Predictions of a model fitted to DFT for real and hypothetical materials:

crystal	symmetry	method	density [g cm⁻³]
Cl$_{4}$Mg$_{3}$O$_{5}$Si$_{2}$	P31m, #157	ML-r²SCAN+U	2.50
MoNbOs$_{2}$W$_{2}$Y$_{2}$	P4/mmm, #123	ML-r2SCAN	12.8
Cr3Pt5Rh2Au10O30	P3m1	ML-r²SCAN+U	10.5
AlKTe$_{4}$Zn$_{2}$	P3$_{1}$21, #152	ML-r2SCAN	4.56
InLaSe	I4/mmm, #139	ML-r²SCAN+rVV10	6.52
Hf2Zn2BAs3O15	P-1	ML-r2SCAN	6.00
Co$_{2}$Lu$_{6}$O$_{9}$Se$_{3}$	P$\bar{3}$m1, #164	ML-r²SCAN+rVV10	8.90
Ca$_{6}$O$_{11}$Ta$_{2}$	P1, #1	ML-r2SCAN	5.05
Na3Rb3GeBr8	R-3m	ML-r²SCAN+rVV10	3.44
Nb$_{2}$PdRuSn$_{2}$	I$\bar{4}$2d, #122	ML-r2SCAN	8.82
Bi$_{3}$Se$_{4}$	Cmmm, #65	ML-r²SCAN+rVV10	7.47
In$_{8}$Pd$_{4}$Y	I4/mmm, #139	ML-r2SCAN	9.01